Surrogate-model predictions

Crystal  Functional  Remark  Work of separation [J/m2]
Fm$\bar{3}$m SnF$_{3}$(100) on top of Fm$\bar{3}$m CaTe(100)  estimated r2SCAN+rVV10  -  0.62
Au(111) in contact with AlPO$_{4}$(10$\bar{1}$2)  estimated r2SCAN+rVV10  this method failed a lab check: a work of adhesion's change between two substrates  0.33
Pnma SrNbO$_{3}$(101) on top of P$\bar{6}$m2 NbN(10$\bar{1}$0)  estimated r2SCAN+rVV10  -  2.48
P4/mbm Hf$_{3}$Ge$_{2}$(111) on top of Pmmn CuTe(001)  estimated r2SCAN+rVV10  -  1.78
I4$_{1}$/amd Mo$_{2}$N(101) on top of F$\bar{4}$3m NbRuSb(100)  estimated r2SCAN+rVV10  this method failed a lab check: work of separation  4.07
Fm-3m CoSi2(110) on P-1 In4Sn3O12(001)  estimated r2SCAN+rVV10  this method failed a lab check: work of separation  2.07
P4/mbm Hf$_{3}$Ge$_{2}$(100) on top of Pm$\bar{3}$m TlBr(110)  estimated r2SCAN+rVV10  this method failed a lab check: work of separation  1.25
Im-3m Li(110) on Fdd2 Y3Ge5(001)  estimated r2SCAN+rVV10  -  1.95
I4/mcm Mo5Si3(101) on P63/mmc Er(0001)  estimated r2SCAN+rVV10  -  3.53
Ibam Ti$_{6}$Ge$_{5}$(010) on top of Pnma Ca$_{2}$Sn(001)  estimated r2SCAN+rVV10  this method failed a lab check: work of separation  1.63
Pb(111) in contact with Ta$_{2}$Si(101)  estimated r2SCAN+rVV10  this method has passed no lab check, and failed one on pairs that react  1.88
P4/mbm RbAlF$_{4}$(100) on top of Pnma CuSbS$_{2}$(001)  estimated r2SCAN+rVV10  -  0.31